Estimates from a network trained on simulations for possibly hypothetical materials:

* amorphous germanium-selenium-sulfur (21 at.% Ge, 10 at.% Se and 69 at.% S): ML-r2SCAN (remark: a learned potential made the glass) static relative permittivity ε_r 5.49
* a-Bi₂₇.₃Te₁₀.₆O₆₂.₁: ML-r2SCAN (remark: a learned potential made the glass) static relative permittivity ε_r 26.6
* a-Sr₂₄Nb₇.₆Zr₅.₆Hf₂.₈O₅₉.₉: ML-r2SCAN (remark: a learned potential made the glass) static relative permittivity ε_r 15.6
* amorphous Zn72Si14Hf14 oxide: ML-r2SCAN (remark: a learned potential made the glass) static relative permittivity ε_r 12.5
* amorphous Hf69H31 at 2.285 g/cm³: ML-r2SCAN (remark: a learned potential made the glass) static relative permittivity ε_r 16.5
* amorphous As49S33Se18: ML-r2SCAN (remark: a learned potential made the glass) static relative permittivity ε_r 10.2
* amorphous Ga50Ge26Zn24 oxide: ML-r2SCAN (remark: a learned potential made the glass) static relative permittivity ε_r 10.8
* amorphous In60Zn23Sn17 oxide: ML-r2SCAN (remark: a learned potential made the glass) static relative permittivity ε_r 15.6
* amorphous P27Sn73: ML-r2SCAN (remark: a learned potential made the glass) static relative permittivity ε_r 27.4
* amorphous Ti62Ge38 oxide: ML-r2SCAN (remark: a learned potential made the glass) static relative permittivity ε_r 16.2
* amorphous Si63B37 oxynitride with 43% N: ML-r2SCAN (remark: a learned potential made the glass) static relative permittivity ε_r 5.03
* a-Si₂₅.₈Ca₅.₉La₅.₂O₅₈.₇N₄.₄: ML-r2SCAN (remark: a learned potential made the glass) static relative permittivity ε_r 8.3
* a-Si₁₈.₇W₁₁O₇₀.₃: ML-r2SCAN (remark: a learned potential made the glass) static relative permittivity ε_r 5.75
* amorphous Mo73N27 oxide: ML-r2SCAN (remark: a learned potential made the glass) static relative permittivity ε_r 13.1
* amorphous tantalum-silicon (17 at.% Ta and 83 at.% Si, ρ = 2.267 g/cm³): ML-r2SCAN (remark: a learned potential made the glass) static relative permittivity ε_r 18.3
* amorphous Si61Al25Co14 oxynitride with 15% N: ML-r2SCAN (remark: a learned potential made the glass) static relative permittivity ε_r 6.20
* a-Ge₁₂.₃Nb₁₀.₄Si₈.₈O₆₈.₄: ML-r2SCAN (remark: a learned potential made the glass) static relative permittivity ε_r 7.9
* amorphous Zn39In38W23 oxide: ML-r2SCAN (remark: a learned potential made the glass) static relative permittivity ε_r 15.5
* a-(Zn₀.₈₄Mg₀.₁₆)O: ML-r2SCAN (remark: a learned potential made the glass) static relative permittivity ε_r 11.5
* amorphous Al42Nb24Zr24Hf10 oxide: ML-r2SCAN (remark: a learned potential made the glass) static relative permittivity ε_r 16.7
* amorphous Ta52Al37Si11 oxide: ML-r2SCAN (remark: a learned potential made the glass) static relative permittivity ε_r 11.4
* a-Mg₂₇.₁Zr₁₅.₃O₅₇.₆: ML-r2SCAN (remark: a learned potential made the glass) static relative permittivity ε_r 16.0
* amorphous Ti/Ta-doped HfO₂ (8 cation % Ti and 7 cation % Ta): ML-r2SCAN (remark: a learned potential made the glass) static relative permittivity ε_r 19.8
* amorphous Sr56Hf39Al5 oxide: ML-r2SCAN (remark: a learned potential made the glass) static relative permittivity ε_r 14.3
* a-Si₂₉.₈B₅.₇O₅₇.₄N₇.₁: ML-r2SCAN (remark: a learned potential made the glass) static relative permittivity ε_r 4.04
* a-Si₀.₂₀₂B₀.₇₉₈:H (11 at.% H, ρ = 1.953 g/cm³): ML-r2SCAN (remark: a learned potential made the glass) static relative permittivity ε_r 14.3
* amorphous germanium-silicon-tellurium-selenium (29 at.% Ge, 26 at.% Si, 13 at.% Te and 32 at.% Se): ML-r2SCAN (remark: a learned potential made the glass) static relative permittivity ε_r 14.0
* a-Si₂₂.₉Ba₇.₄B₃.₇La₃O₆₃.₁: ML-r2SCAN (remark: a learned potential made the glass) static relative permittivity ε_r 7.8
* amorphous Si46Al29Ta25 oxide: ML-r2SCAN (remark: a learned potential made the glass) static relative permittivity ε_r 6.74
* a-Al₅₀N₅₀: ML-r2SCAN (remark: a learned potential made the glass) static relative permittivity ε_r 10.6
* a-Te₁₅.₄Nb₁₁.₉Sn₄.₁O₆₈.₇: ML-r2SCAN (remark: a learned potential made the glass) static relative permittivity ε_r 22.4
* amorphous Ge20Se74S6: ML-r2SCAN (remark: a learned potential made the glass) static relative permittivity ε_r 7.5